Formula	Theory	Remark	Threshold voltage shift [V]
amorphous SiO2/HfO2 stack with an oxide layer whose cations are 50% beryllium and 50% phosphorus	ML-r2SCAN	a learned potential made the glass; this method failed a lab check; the HfO2 is largely crystalline	-0.13
amorphous SiO2/HfO2 with an oxide layer of 50% Ag and 50% Rb	ML-r2SCAN	a learned potential made the glass; this method failed a lab check; the HfO2 is largely crystalline	-1.55
amorphous SiO2/HfO2 stack with an oxide layer whose cations are 75% thallium and 25% bismuth	ML-r2SCAN	a learned potential made the glass; this method failed a lab check; the HfO2 is largely crystalline	-1.10
amorphous SiO2/HfO2 stack with an oxide layer whose cations are 75% lutetium and 25% strontium	ML-r2SCAN	a learned potential made the glass; this method failed a lab check; the HfO2 is largely crystalline	-0.50
amorphous SiO2/HfO2 with an oxide layer of 75% Y and 25% Sm	ML-r2SCAN	a learned potential made the glass; this method failed a lab check; the HfO2 is largely crystalline	-0.42
amorphous SiO2/HfO2 with an oxide layer of 50% Th and 50% C, at 3.6×10¹⁴ cations/cm²	ML-r2SCAN	a learned potential made the glass; this method failed a lab check; the HfO2 is largely crystalline	-0.48
amorphous SiO2/HfO2 stack with an oxide layer whose cations are 75% barium and 25% thorium	ML-r2SCAN	a learned potential made the glass; this method failed a lab check; the HfO2 is largely crystalline	-1.15
amorphous SiO2/HfO2 stack with an oxide layer whose cations are 75% bismuth and 25% dysprosium	ML-r2SCAN	a learned potential made the glass; this method failed a lab check; the HfO2 is largely crystalline	-0.65
amorphous SiO2/HfO2 with an oxide layer of 75% Gd and 25% Ra	ML-r2SCAN	a learned potential made the glass; this method failed a lab check; the HfO2 is largely crystalline	-0.67
amorphous SiO2/HfO2 stack with an oxide layer whose cations are 75% molybdenum and 25% boron	ML-r2SCAN	a learned potential made the glass; this method failed a lab check; the HfO2 is largely crystalline	-0.23
amorphous SiO2/HfO2 with an oxide layer of 50% Be and 50% Tm	ML-r2SCAN	a learned potential made the glass; this method failed a lab check; the HfO2 is largely crystalline	-0.13
amorphous SiO2/HfO2 stack with an oxide layer whose cations are 50% silver and 50% strontium	ML-r2SCAN	a learned potential made the glass; this method failed a lab check; the HfO2 is largely crystalline	-1.17